ML-r2SCAN with hybrid band edges predicts that a-Ti0.9B0.1O1.95 deposited on GaN (remark: a learned potential made the glass; this method failed a lab check) has an electron barrier of 0.68 eV.
ML-r2SCAN gives HfZr6N8 in Fm-3m a shear modulus of 170 GPa.
ML-r2SCAN predicts that CoCs(110) surface in #221 has a surface energy of 0.15 J/m2.
ML-r2SCAN+rVV10 gives α-Al(111) with a hexagonal La(0001) overlayer (remark: this method failed a lab check) a work of separation of 2.22 J/m².
ML-r2SCAN gives NiPdSn2 in #164 an estimated band gap of 0.00 eV.
ML-r2SCAN gives Fe9Ge2Nb in #190 a shear modulus of 65 GPa.
ML-r2SCAN+rVV10 with HSE06 band edges gives Fm-3m LuS(100) on Pmn21 AgCu2PS4(010) (remark: this method failed a lab check) an electron barrier of 1.10 eV.
ML-r2SCAN+rVV10 gives CaLa2O2 in #139 a formation energy of -2.48 eV/atom.
ML-HSE06 gives glassy Si0.61Sr0.27Ti0.08Al0.04O1.71 (remark: a learned potential made the glass) an estimated gap with tail states of 4.72 eV.
ML-r2SCAN gives an In3Ta gate electrode on a-HfSiO4 (remark: a learned potential made the glass; this method failed a lab check) an effective work function of 4.29 eV.
ML-r2SCAN gives lanthanum disilicate in #14 a mean lattice thermal conductivity with one isotope of each element at 300 K by the Boltzmann equation in r2SCAN of 1.45 W/(m K).
ML-r2SCAN+rVV10 gives Hf3SeS5 in P31m (remark: without LO-TO splitting) a highest zone-center phonon frequency of 333 cm-1.
ML-r2SCAN+rVV10 with HSE06 band edges predicts that Sm on Ag's site in Tl2ZnSiAgS5 in P-1 (remark: further charges may be stable; 4f levels left out) has a transition level above valence band (+1/0) of 1.64 eV.
ML-r2SCAN+U gives MgNi2O8P2 in #2 a shear modulus of 61 GPa.
ML-r2SCAN gives BiPSn4Te4 in #160 a shear modulus of 22.6 GPa.
ML-r2SCAN+rVV10 predicts that the Pb(111)–1L-HfS2 interface has a unrelaxed work of separation of 0.48 J/m².
ML-r2SCAN+rVV10 with HSE06 band edges gives an orthorhombic Ba2ZnAs2(110)/orthorhombic LaOS(201) junction a valence offset (film less substrate) of 1.36 eV.
an ML model of the study of a defect (r2SCAN, against HSE06's band edges) predicts that the Al_Si defect in zinc silicon phosphide in #33 (remark: further charges may be stable) has a defect's formation energy in mid-gap, under the growth that favours it of 0.02 eV.
ML-HSE06 gives KPbTiTaO6 in P1 an estimated band gap of 3.41 eV.
ML-r2SCAN+U+rVV10 predicts that InMnO5Y in #8 has a hole mass of 3.23 m_e.
ML-HSE06 gives Ru2Sr in #139 an estimated band gap of 0.00 eV.
ML-r2SCAN+rVV10 predicts that C4H6O7Ba in #2 (remark: without LO-TO splitting) has a highest zone-center phonon frequency of 3644 cm-1.
ML-r2SCAN with HSE06 band edges predicts that the C_O defect in NOS2Y3 in #12 (defect formation energy minimized over growth conditions) (remark: further charges may be stable) has a formation energy with Fermi level in mid gap of 3.09 eV.
ML-r2SCAN+rVV10 gives ErKS4Si in #19 (remark: without LO-TO splitting) a highest zone-center phonon frequency of 575 cm-1.